# Predictions of a model fitted to DFT for possibly hypothetical materials (not calculations)

Rb2Ce2US6 [#12] by ML-G0W0 with spin-orbit coupling → estimated energy band gap 2.17 eV
Ba4SiSb4 [P42/nmc] by ML-HSE06 hybrid DFT → estimated energy band gap 0.50 eV
Ba2TePtSe2O11 [#2] by ML-G0W0 with spin-orbit coupling → estimated energy band gap 4.55 eV
YTiBiO5 [#137] by ML-DD-RSH-CAM with spin-orbit coupling → estimated energy band gap 4.21 eV
Cs4FeGa3Se8 [#1] by ML-HSE06 hybrid DFT → estimated energy band gap 2.41 eV
Na5VWS8 [#81] by ML-HSE06 hybrid DFT → estimated energy band gap 2.07 eV
K4MgI6 [Im-3m] by ML-HSE06 hybrid DFT → estimated energy band gap 4.29 eV
Sr8As5P [#82] by ML-HSE06 hybrid DFT → estimated energy band gap 0.00 eV